Machine-learning estimates, not calculations

When I-42m Cu2ZnGeS4 (001) covered by P4/nmm CaHCl (001) is calculated with ML-estimated r2SCAN+rVV10, the work of separation (WoS) is 0.38 J/m². We ran ML-estimated r2SCAN+rVV10 on Rh (001) deposited on Mo2N (101) (remark: this method has passed no lab check, and failed one on pairs that react) and found that its interfacial cleavage energy is 4.39 J/m². When P63mc MoN(10-10) on P-6m2 WC(10-10) is calculated with ML-estimated r2SCAN+rVV10, the work of separation (WoS) is 4.22 J/m². We ran ML-estimated r2SCAN+rVV10 on P4_2/mnm MgF2 (100) covered by Fm-3m KCl (100) and found that its work of separation (WoS) is 0.27 J/m². We ran ML-estimated r2SCAN+rVV10 on P2_1/c Pt5Se4 (001) covered by Fm-3m HfC (100) and found that its work of separation (WoS) is 1.36 J/m². We ran ML-estimated r2SCAN+rVV10 on Ia-3 La2O3 (110) covered by Fm-3m NbC (100) (remark: this method failed a lab check: work of separation) and found that its work of separation (WoS) is 1.08 J/m². When Pnma CoB (001) covered by Fm-3m TaN (100) is calculated with ML-estimated r2SCAN+rVV10, the work of separation (WoS) is 3.68 J/m². We ran ML-estimated r2SCAN+rVV10 on I4_1md NbP (001) covered by Pm-3n Mo3Ga (100) and found that its work of separation (WoS) is 5.2 J/m². We ran ML-estimated r2SCAN+rVV10 on I4_1/amd NbBO4 (110) covered by Fm-3m HoS (100) (remark: this method failed a lab check: work of separation) and found that its work of separation (WoS) is 1.26 J/m². We ran ML-estimated r2SCAN+rVV10 on P-62m SrP (10-10) covered by I4/mcm CoSn2 (101) (remark: this method failed a lab check: work of separation) and found that its work of separation (WoS) is 1.35 J/m². We ran ML-estimated r2SCAN+rVV10 on Pbca HfO2 (011) covered by R-3m PdCoO2 (0001) (remark: this method failed a lab check: work of separation) and found that its work of separation (WoS) is 2.3 J/m². When F-43m SiGe (110) covered by Pnma MoO3 (100) is calculated with ML-estimated r2SCAN+rVV10, the work of separation (WoS) is 1.38 J/m². When Fd-3m C(100) on R-3c GaF3(01-12) is calculated with ML-estimated r2SCAN+rVV10, the work of separation (WoS) is 0.6 J/m². When Pa-3 MgTe2 (100) covered by I-42m Zr3GeO8 (001) is calculated with ML-estimated r2SCAN+rVV10, the work of separation (WoS) is 0.77 J/m². When Fd-3m Gd2Sn2O7 (110) covered by Pm-3m Na3OCl (110) is calculated with ML-estimated r2SCAN+rVV10, the work of separation (WoS) is 1.17 J/m². When P6_3/mmc Ti2GaN (0001) covered by Pm-3m NdCd (100) is calculated with ML-estimated r2SCAN+rVV10, the work of separation (WoS) is 3.01 J/m². When Fd-3m PrMg2(110) on Cc Cu2GeS3(010) is calculated with ML-estimated r2SCAN+rVV10 (remark: this method failed a lab check: work of separation), the work of separation (WoS) is 2.26 J/m². When Pnma Bi2S3 (100) covered by Pm-3m AuZn (111) is calculated with ML-estimated r2SCAN+rVV10 (remark: this method failed a lab check: work of separation), the work of separation (WoS) is 0.64 J/m². We ran ML-estimated r2SCAN+rVV10 on Pmmn Cu3Al(021) on Pnma BaCu2S2(100) (remark: this method failed a lab check: work of separation) and found that its work of separation (WoS) is 2.05 J/m². When Pm-3m TiRu(110) on P-3m1 Ag2BaS2(0001) is calculated with ML-estimated r2SCAN+rVV10 (remark: this method failed a lab check: work of separation), the work of separation (WoS) is 1.65 J/m². We ran ML-estimated r2SCAN+rVV10 on La (111) deposited on BeAl2O4 (100) (remark: this method failed a lab check: a work of adhesion's change between two substrates) and found that its interfacial cleavage energy is 2.46 J/m². When I4_1/amd YSi2 (101) covered by P6_3/mmc Re (0001) is calculated with ML-estimated r2SCAN+rVV10, the work of separation (WoS) is 3.65 J/m². When Pmn2_1 Cu2HgSiS4 (010) covered by Pna2_1 ZnSiN2 (100) is calculated with ML-estimated r2SCAN+rVV10, the work of separation (WoS) is 1 J/m². When P6_3mc CdSe (0001)B covered by P-3m1 Ge2Sb2Te5 (0001) is calculated with ML-estimated r2SCAN+rVV10, the work of separation (WoS) is 0.4 J/m². We ran ML-estimated r2SCAN+rVV10 on Pm-3m YZn (110) covered by Fddd TiSi2 (010) and found that its work of separation (WoS) is 2.59 J/m². When Ccce AuSn4 (001) covered by Fm-3m CoSi2 (111) is calculated with ML-estimated r2SCAN+rVV10, the work of separation (WoS) is 1.67 J/m². We ran ML-estimated r2SCAN+rVV10 on Pm-3m MgAu (111) covered by P6/mmm MgB2 (10-10) and found that its work of separation (WoS) is 2.33 J/m². We ran ML-estimated r2SCAN+rVV10 on P6/mmm YSi2 (11-20) covered by I4/mmm Y2BiO2 (101) and found that its work of separation (WoS) is 1.2 J/m². When P6_322 Ni3N (0001) covered by I4/mmm TaNi2 (001) is calculated with ML-estimated r2SCAN+rVV10, the work of separation (WoS) is 4.6 J/m². When P4/mmm CuAu (101) covered by R3m NiS (02-21) is calculated with ML-estimated r2SCAN+rVV10, the work of separation (WoS) is 1.59 J/m². We ran ML-estimated r2SCAN+rVV10 on P63/mmc Zr2InN(0001) on Fm-3m Pt(111) and found that its work of separation (WoS) is 5.94 J/m². We ran ML-estimated r2SCAN+rVV10 on Cu (001) deposited on LaAlO3 (10−10) (remark: this method failed a lab check: a work of adhesion's change between two substrates) and found that its interfacial cleavage energy is 1.01 J/m².